Ta₆S(001)/Ge(110) stack by ML-r2SCAN+rVV10 (remark: this method failed a lab check) → interface separation energy 3.3 J m-2